Surrogate-model predictions

Q: What does ML-HSE06 give for interstitial Li next to interstitial Li in ferroelectric orthorhombic HfO2?
A: The binding energy in the neutral charge state is 0.74 eV.

Task: estimate the ML-predicted HSE06 result for a nearest-neighbor pair of zirconium at a silicon site and tin on the silicon site in β-Si3N4 (remark: shallow levels aren't counted).
Answer: thermodynamic charge transition level (0/-2) from the valence band 3.99 eV

Q: What does surrogate HSE06 give for Ga occupying one As site directly beside O at a site normally held by As in zinc-blende BAs?
A: The neutral-state association energy is 1.12 eV.

Task: estimate the ML-HSE06 result for the Ga-on-C substitution immediately neighbouring S occupying one C site in diamond (remark: shallow levels aren't counted).
Answer: transition level above valence band (+1/0) 3.92 eV

Task: estimate the ML-estimated HSE06 result for a defect pair of interstitial vanadium and Y on a lattice site in diamond cubic silicon (Fd-3m) (remark: shallow levels aren't counted).
Answer: transition level ε(2+/+) measured from the VBM 0.22 eV

Task: estimate the ML-HSE06 result for Be on Ga's site next to W on Ga's site in zinc-blende GaAs (F-43m) (remark: shallow levels aren't counted).
Answer: ε(+1/0) above the valence band maximum 0.65 eV

Q: What does estimated r2SCAN give for In hopping via vacancies in SiC (P63mc) (4H, on Si's site, paired with a vacancy of Si, charge -1)?
A: The migration energy is 4.92 eV.

Q: What does ML-HSE06 give for Na on In's site next to Y on In's site in bixbyite In2O3?
A: The binding energy (positive if they attract) (Na_In(-1) + Y_In(0) → Na_In–Y_In(-1)) is 0.14 eV.

Q: What does ML-estimated HSE06 give for an O interstitial beside Be at a Ga site in beta-Ga2O3 (C2/m)?
A: The binding energy (positive if they attract) (between neutral defects) is 1.58 eV.

Task: estimate the estimated r2SCAN result for Ge(i) in charge state 0 in LaAlO3 (R-3c) (rhombohedral).
Answer: hopping barrier for long-range diffusion 1.12 eV

Task: estimate the ML-predicted HSE06 result for a Zn_Ge substitution beside B at a Ge site in Ge-I.
Answer: binding energy evaluated at mid-gap -0.6 eV

Task: estimate the ML-HSE06 result for a complex of the In-on-Ge substitution and Zn at a site normally held by Ge at nearest-neighbour separation in α-quartz GeO2.
Answer: binding energy evaluated at mid-gap -0.34 eV

Q: What does estimated HSE06 give for a nearest-neighbor pair of a beryllium atom at an interstitial site and sulfur on the nitrogen site in wurtzite AlN?
A: The pair binding energy (S_N(0) + Be_i(0) → S_N–Be_i(0)) is 0.44 eV.

Task: estimate the ML-estimated HSE06 result for an interstitial K atom adjacent to the O-on-S substitution in bulk 2H-WS2.
Answer: pair binding energy for a Fermi level at mid-gap 0.14 eV

Q: What does surrogate HSE06 give for Fe substituting for Ga and Si on the Zn sublattice side by side in InGaZnO4 (P2/m) (an ordered alloy)?
A: The pair binding energy for a Fermi level at the conduction band's bottom is 0.86 eV.

Task: estimate the ML-estimated HSE06 result for interstitial copper beside sulfur substituting for arsenic in In0.5Ga0.5As, with In and Ga in alternate (001) planes (the real alloy is mostly random) (remark: shallow levels aren't counted).
Answer: ε(+2/0) above the valence band maximum 0.54 eV

Task: estimate the ML-HSE06 result for the B_Zr-H_i pair in monoclinic ZrO2.
Answer: binding energy (positive if they attract) (B_Zr(+1) + H_i(+1) → B_Zr–H_i(+2)) 0.86 eV

Task: estimate the ML-r2SCAN result for the 0 state of Co on interstitial sites in CaF2 (Fm-3m) (fluorite-type).
Answer: migration barrier 0.97 eV

Task: estimate the ML-predicted HSE06 result for Al-site Ga with an adjacent Al vacancy in charge state -3 in AlAs (zinc-blende).
Answer: migration barrier 2 eV

Task: estimate the ML-HSE06 result for a nearest-neighbor pair of molybdenum at a zinc site and a cadmium atom occupying a zinc site in zinc-blende ZnSe (F-43m) (remark: shallow levels aren't counted).
Answer: E(0/-1) − E_VBM 2.41 eV

Task: estimate the ML-predicted HSE06 result for interstitial F paired with a single Ca atom replacing La at nearest-neighbour distance in A-La2O3 (remark: shallow levels aren't counted).
Answer: 0/-1 level, VBM-referenced 1.15 eV

Task: estimate the ML-estimated r2SCAN result for the interstitial S atom in charge state 0 in α-Al2O3.
Answer: diffusion barrier 1.52 eV

Q: What does ML-predicted HSE06 give for Fe on Si's site next to Te on O's site in α-quartz SiO2 (remark: shallow levels aren't counted)?
A: The location of ε(+2/+1) above the valence band edge is 0.87 eV.

Q: What does ML-predicted r2SCAN give for P in interstitial configuration in the +5 charge state in MgO (rock-salt)?
A: The rate-limiting migration barrier is 3.23 eV.

Task: estimate the ML-predicted HSE06 result for Sn on Si's site next to interstitial Li in Si2N2O (Cmc21).
Answer: binding energy with the Fermi level at the conduction band's bottom -0.04 eV

Q: What does estimated HSE06 give for the B_Hf-Ta_Hf complex in Hf0.5Zr0.5O2 in hafnia's polar orthorhombic form, with Hf and Zr in alternate (001) planes (remark: shallow levels aren't counted)?
A: The transition level above valence band (-3/-4) is 5.29 eV.

Task: estimate the ML-HSE06 result for the 1NN complex of Cl occupying one Sb site with substitutional Cl on the Sb site in zinc-blende GaSb.
Answer: fixed-charge binding energy (q = +2) 0.75 eV

Task: estimate the ML-predicted HSE06 result for the first-neighbour pair formed by the N interstitial and an interstitial Mn atom in wurtzite GaN.
Answer: binding energy associated with Mn_i(+2) + N_i(+1) → Mn_i–N_i(+3) 0.13 eV

Q: What does surrogate HSE06 give for a nearest-neighbor pair of a Fe atom at an interstitial site and Mg at a Be site in wurtzite BeO (remark: shallow levels aren't counted)?
A: The E(+1/0) − E_VBM is 5.46 eV.

Q: What does ML-estimated r2SCAN give for interstitially diffusing B in the -1 charge state in bixbyite Sc2O3?
A: The hopping barrier for long-range diffusion is 1.68 eV.

Q: What does ML-HSE06 give for the Sn monovacancy and one S atom in place of a host O atom on neighbouring sites in α-SnO?
A: The binding energy (positive if they attract) (S_O(0) + v_Sn(-2) + h⁺ → S_O–v_Sn(-1)) is 1.12 eV.

Q: What does ML-HSE06 give for interstitial Ti with charge +3 in ZnO (wurtzite)?
A: The long-range migration barrier is 1.24 eV.